Estimated by a model fitted to DFT

orthorhombic Ta3N5(001) on top of orthorhombic OsP2(010) by ML-predicted r2SCAN+rVV10 → separation work 1.87 J/m2
orthorhombic Cu3Ge(100) on top of trigonal Ti3O(0001) by ML-predicted r2SCAN+rVV10 → separation work 3.78 J/m2
cubic MgAg(110) on top of body-centered tetragonal In(101) by ML-predicted r2SCAN+rVV10 → separation work 1.44 J/m2
I41md NbP(101) on P42/mnm Ti2N(110) by ML-predicted r2SCAN+rVV10 → separation work 4.79 J/m2